Machine-learning estimates, not calculations

Compound  Method  Remark  Work of separation W_sep [J/m^2]
ThN(111)/RbSmO2(0001) junction  ML-predicted r2SCAN+rVV10  this method failed a lab check: work of separation  0.55
I-42m V3S(101) on P6/mmm MgB2(0001)  ML-predicted r2SCAN+rVV10  -  5.58